monoclinic GeHf3Pt4 (space group Pm) by ML-DFT (r2SCAN) → ω_p 3.2 eV
hexagonal GaPt2Si2 (space group P6_3/mmc) by ML-r²SCAN, from the Fermi surface → mean plasma frequency 6.2 eV
Mg2TaN2 (space group P63/mmc) by ML-DFT (r2SCAN) → ω_p 3.8 eV
tetragonal IrNbZr2 (space group I4/mmm) by ML-DFT (r2SCAN) → ω_p 5.1 eV
tetragonal Cu2Y3 (space group P4/mbm) by ML-DFT (r2SCAN) → ω_p 2.5 eV
monoclinic AgGa5Nb7P14Pd7 (space group Pm) by ML-DFT (r2SCAN) → ω_p 2.3 eV
tetragonal Hf2MgTi (space group P4/mmm) by ML-DFT (r2SCAN) → ω_p 3.2 eV
tetragonal Ag3Zr (space group P4/nmm) by ML-DFT (r2SCAN) → ω_p 5.1 eV
Sn3Sb2 (space group R-3m) by ML-r²SCAN, from the Fermi surface → mean plasma frequency 6.4 eV
Sc3Sn2Zn (space group P4/mmm) by ML-DFT (r2SCAN) → ω_p 3.4 eV
orthorhombic Ge2Mg3PtSc3 (space group Cmme) by ML-DFT (r2SCAN) → ω_p 2.6 eV
hexagonal C2GeNi4Sn (space group P-6m2) by ML-DFT (r2SCAN) → ω_p 4.7 eV